ML estimates (not calculations):

At the ML-r2SCAN with HSE06 band edges level, a Na_Nb center in sodium orthoniobate (C2/c, No. 15) (growth conditions most conducive to defect formation) (remark: further charges may be stable) shows a ΔHf (EF = E_VBM + Eg/2) of 1.9 eV.

At the ML-HSE06 + SOC level, Zn0.375Cd0.625Se/Hg0.625Zn0.375Se on GaAs(001) (remark: this method failed a lab check) shows a conduction band offset Ec(Hg0.625Zn0.375Se) − Ec(Zn0.375Cd0.625Se) of -0.8 eV.

At the ML-DFT-r2SCAN level, the Sc_Rb + Rb_Sc antisite pair in CoScRbF6 (C2/c, No. 15) (charge: 0) shows a swap energy ΔE_swap for two nearby atoms of 3.6 eV.

At the ML-HSE06 + SOC level, the InxGa1−xSb (x = 0.3125)/InP interface, coherently strained to (001)-oriented In0.125Al0.875Sb (remark: this method failed a lab check) shows a valence band offset Ev(In0.3125Ga0.6875Sb) − Ev(InP) of 0.7 eV.

According to an ML model of the study of a defect (r2SCAN, against HSE06's band edges, with one trapped carrier's self-interaction removed), a europium substitutional on scandium in ScAl3N4 (Amm2) (remark: further charges may be stable) has an E_form (mid-gap Fermi level, growth conditions favoring the defect) of 1.3 eV.

At the ML-r2SCAN+rVV10 with HSE06 band edges level, the interface between Re (0001) and HfO2 (101) (tetragonal zirconia structure) shows a barrier height ΦBn of 2.4 eV.

According to an ML model of a dielectric-dependent hybrid + SOC, the SrxPb1−xSnO3 (x = 0.5)/CaHfO3 interface, coherently strained to (001)-oriented SrSnO3 (remark: this method failed a lab check) has a conduction band offset Ec(CaHfO3) − Ec(Sr0.5Pb0.5SnO3) of 2.5 eV.

At the ML-DFT-r2SCAN level, MoHf3N6 (Ia-3, No. 206) shows a ΔEf of -1.4 eV per atom.

According to ML-DFT-PBEsol, a neutral V_N center in Hg2Pt2LaN (I4/mmm, No. 139) (N-rich) has an energy of formation of 0.4 eV.

At the ML-DFT-r2SCAN level, Sn4Pd3NiCa2 (P-6m2, No. 187) shows a G of 21 GPa.

According to ML-r2SCAN+rVV10, the Cs18Br19 (101) surface (P-1, No. 2) has a VBM depth below vacuum of 4.9 eV.

At the ML-DFT-r2SCAN level, NbK3Se4 (I-43m, No. 217) shows an electronic dielectric permittivity εel (r2SCAN meta-GGA) of 4.4.

According to ML-r2SCAN+rVV10 with HSE06 band edges, Fddd BaAu2P4(011) on R-3 In6WO12(0001) has a valence band offset Ev(BaAu2P4) − Ev(In6WO12) of 3.3 eV.

At the ML-r2SCAN+rVV10 level, Fm-3m Pt(100) on I4/mcm W5Si3(110) (remark: this method failed a lab check) shows a work of separation of 5.7 J m⁻².

According to ML-DFT-HSE06, the ordered CaHf0.5Ti0.5N2 (001) surface (P2/m, No. 10) (from the bulk band edges) has a VBM depth below vacuum of 2.0 eV.

According to ML-DFT-r2SCAN, PIr2Pt2 (C2/m, No. 12) has a Drude plasma frequency of 4.7 eV.

At the ML-DFT-r2SCAN level, Cd2Mo3Ge4 (R-3m, No. 166) shows a ΔEf of 0.0 eV per atom.

At the ML-DFT-r2SCAN level, GaAsO4 (C2221) shows a static dielectric constant of 5.3.

At the ML-r2SCAN+rVV10 level, monolayer h-BN on Ru(0001) shows an unrelaxed interfacial cleavage energy of 0.5 J m⁻².

At the ML-DFT-HSE06 level, the Sc2SiO7C (10-1) surface (P-1, No. 2) (from the bulk band edges) shows a VBM depth below vacuum of 8.5 eV.

At the ML-DD-RSH-CAM level, a V_O center in TiGe2S2O12 (C2, No. 5) (remark: further charges may be stable) shows an E(0/−1) - E_VBM of 5.8 eV.

According to ML-DFT-r2SCAN, the Mo2Ca4LiN7 (110) surface (P2/c, No. 13) has a VBM depth below vacuum of 3.6 eV.

At the ML-r2SCAN+rVV10 level, the Te_Se + Se_Te antisite pair in ordered GeSe0.75Te0.25 (P-1, No. 2) (charge: 0) shows a swap energy ΔE_swap for two nearby atoms of 0.0 eV.

At the ML-r2SCAN+rVV10 level, amorphous Sr81Ti10Sn9 oxide (remark: a learned potential made the glass) shows a ΔEf of -3.0 eV per atom.